Estimates from a network trained on simulations for real and hypothetical materials.

## Cu$_{3}$Au(111) in contact with diamond-structured C(111)
ML-r²SCAN+rVV10 results
remark: this method failed a lab check
ideal work of separation (W$_{sep}$): 1.20 J m-2